Estimates for ideal, clean interfaces

estimated r2SCAN+rVV10 gives BaSiO₃(001) (P2₁2₁2₁)/ZnF₂(101) (P4₂/mnm) a work of separation W_sep of 1.11 J m⁻².
estimated r2SCAN+rVV10 gives Pm-3m SrMg(110) on Pnnm Ti2Se(100) a work of separation W_sep of 1.72 J m⁻².
estimated r2SCAN+rVV10 predicts that Ti₂AlN(0001) (P6₃/mmc)/Li(100) (Im-3m) has a work of separation W_sep of 1.98 J m⁻².
estimated r2SCAN+rVV10 gives CaAg(001) (Cmcm)/InGaO₃(11-20) (P6₃/mmc) (remark: this method failed a lab check: work of separation) a work of separation W_sep of 2.43 J m⁻².
estimated r2SCAN+rVV10 predicts that Co₂FeAl(110) (Fm-3m)/NiMnSb(110) (F-43m) has a work of separation W_sep of 3.97 J m⁻².
estimated r2SCAN+rVV10 gives Im-3m Ir3Ge7(110) on I4/mmm In(101) a work of separation W_sep of 1.73 J m⁻².
estimated r2SCAN+rVV10 gives CaGa₂As₂(11-20) (R-3m)/KLaTe₂(0001) (R-3m) a work of separation W_sep of 0.4 J m⁻².
estimated r2SCAN+rVV10 predicts that the CuAu(101)/andalusite-structured Al₂SiO₅(101) interface (remark: this method failed a lab check: a work of adhesion's change between two substrates) has a work of separation W_sep of 0.71 J m⁻².
estimated r2SCAN+rVV10 predicts that VN(100) (Fm-3m)/Ir₃Si(001) (I4/mcm) has a work of separation W_sep of 2.78 J m⁻².
estimated r2SCAN+rVV10 gives LaN(100) (Fm-3m)/CaUO₄(01-12) (R-3m) a work of separation W_sep of 1.17 J m⁻².
estimated r2SCAN+rVV10 gives P213 CoSi(111) on P63/mmc Mg(10-10) a work of separation W_sep of 2.75 J m⁻².
estimated r2SCAN+rVV10 gives the Bi(0001)/rutile-structured IrO₂(110) interface (remark: this method has passed no lab check, and failed one on pairs that react) a work of separation W_sep of 1.21 J m⁻².
estimated r2SCAN+rVV10 predicts that Pm-3m VRh3(100) on Pm-3m VIr3(100) has a work of separation W_sep of 7.15 J m⁻².
estimated r2SCAN+rVV10 gives MoO₂(10-1) (P2₁/c)/Pt₃Si(110) (C2/m) a work of separation W_sep of 1.85 J m⁻².
estimated r2SCAN+rVV10 predicts that Mo₃Si(100) (Pm-3n)/OsP₂(010) (Pnnm) (remark: this method failed a lab check: work of separation) has a work of separation W_sep of 3.73 J m⁻².
estimated r2SCAN+rVV10 gives Co₂FeAl(111) (Fm-3m)/Pd₃Te₂(110) (Cmcm) a work of separation W_sep of 3.03 J m⁻².